Learned estimates of DFT results for materials that may not exist.

ML-r2SCAN+rVV10 run on CuZn(110) on Bi2O3(010) (bismite structure) (remark: this method failed a lab check) finished: work of separation = 0.6 J/m²
ML-r2SCAN+rVV10 run on Ag(001) on CaWO4(001) (scheelite structure) (remark: this method failed a lab check) finished: work of separation = 0.5 J/m²
ML-r2SCAN+rVV10 run on AgMg (110)/C (110) (diamond type) (remark: this method failed a lab check) finished: work of separation = 2.7 J/m²
ML-r2SCAN+rVV10 run on Ag (001)/X1 oxyorthosilicate-type La₂SiO₅ (−101) (remark: this method failed a lab check) finished: work of separation = 0.7 J/m²
ML-r2SCAN+rVV10 run on W(110) on LaScO3(010) (orthorhombic perovskite structure) (remark: this method failed a lab check) finished: work of separation = 1.8 J/m²
ML-r2SCAN+rVV10 run on Ni(111) on Pt2Si(101) (ThH2 structure) (remark: this method failed a lab check) finished: work of separation = 3.2 J/m²
ML-r2SCAN+rVV10 run on TiAl(101) on CdF2(111) (fluorite structure) (remark: this method failed a lab check) finished: work of separation = 1.6 J/m²
ML-r2SCAN+rVV10 run on V (110)/In₂O₃ (11−20) (corundum type) (remark: this method failed a lab check) finished: work of separation = 4.3 J/m²
ML-r2SCAN+rVV10 run on Rh (001)/O-terminated delafossite-type PdCoO₂ (0001) (remark: this method failed a lab check) finished: work of separation = 3.3 J/m²
ML-r2SCAN+rVV10 run on RuAl (110)/MgB-terminated aluminium diboride-type MgB₂ (10−14) (remark: this method failed a lab check) finished: work of separation = 3.1 J/m²
ML-r2SCAN+rVV10 run on Ti (0001)/fluorite-type NiSi₂ (110) (remark: this method failed a lab check) finished: work of separation = 4.3 J/m²
ML-r2SCAN+rVV10 run on Rh(111) on Ta-ended TaN(0001) (ε-TaN structure) (remark: this method failed a lab check) finished: work of separation = 6.5 J/m²
ML-r2SCAN+rVV10 run on Mg (0001)/TaN (10−11) (ε-TaN type) (remark: this method failed a lab check) finished: work of separation = 2.1 J/m²
ML-r2SCAN+rVV10 run on CuZn (110)/rock salt-type TiC (001) (remark: this method failed a lab check) finished: work of separation = 2.2 J/m²
ML-r2SCAN+rVV10 run on Mo(110) on SrSnO3(001) (orthorhombic perovskite structure) (remark: this method failed a lab check) finished: work of separation = 3.1 J/m²
ML-r2SCAN+rVV10 run on Au (111)/C40-type TaSi₂ (0001) (remark: this method failed a lab check) finished: work of separation = 2.8 J/m²
ML-r2SCAN+rVV10 run on AgMg (110)/rock salt-type KCl (110) (remark: this method failed a lab check) finished: work of separation = 0.4 J/m²
ML-r2SCAN+rVV10 run on Al(001) on Ti-ended PbTiO3(100) (tetragonal perovskite structure) (remark: this method failed a lab check) finished: work of separation = 1.3 J/m²
ML-r2SCAN+rVV10 run on Os(0001) on Pd2Si(0001) (Fe2P structure) (remark: this method failed a lab check) finished: work of separation = 3.7 J/m²
ML-r2SCAN+rVV10 run on Pt₃Sn (111)/wolframite-type MgWO₄ (−111) (remark: this method failed a lab check) finished: work of separation = 0.7 J/m²
ML-r2SCAN+rVV10 run on Al (001)/rock salt-type LiCl (110) (remark: this method failed a lab check) finished: work of separation = 0.3 J/m²
ML-r2SCAN+rVV10 run on Pd(111) on ZnGa2O4(001) (spinel structure) (remark: this method failed a lab check) finished: work of separation = 1.3 J/m²
ML-r2SCAN+rVV10 run on Ir(001) on S-ended Ti2SC(0001) (211 MAX structure) (remark: this method failed a lab check) finished: work of separation = 2.8 J/m²
ML-r2SCAN+rVV10 run on Y (0001)/TiO₂ (101) (rutile type) (remark: this method failed a lab check) finished: work of separation = 3.2 J/m²
ML-r2SCAN+rVV10 run on Zn(0001) on SnO2-ended BaSnO3(001) (cubic perovskite structure) (remark: this method failed a lab check) finished: work of separation = 1.1 J/m²
ML-r2SCAN+rVV10 run on Pb (111)/rutile-type IrO₂ (100) (remark: this method failed a lab check) finished: work of separation = 1.9 J/m²
ML-r2SCAN+rVV10 run on Bi (0001)/β-YF3-type YF₃ (111) (remark: this method failed a lab check) finished: work of separation = 0.3 J/m²
ML-r2SCAN+rVV10 run on Ca (001)/wurtzite-type GaN (11−20) (remark: this method failed a lab check) finished: work of separation = 1.8 J/m²
ML-r2SCAN+rVV10 run on Ru (0001)/wolframite-type MgWO₄ (010) (remark: this method failed a lab check) finished: work of separation = 1.0 J/m²
ML-r2SCAN+rVV10 run on Pd (111)/CrB-type NbB (111) (remark: this method failed a lab check) finished: work of separation = 4.5 J/m²
ML-r2SCAN+rVV10 run on Cu (111)/SiO₂ (110) (rutile type) (remark: this method failed a lab check) finished: work of separation = 0.9 J/m²
ML-r2SCAN+rVV10 run on Al (111)/anti-rutile-type Ti₂N (110) (remark: this method failed a lab check) finished: work of separation = 3.0 J/m²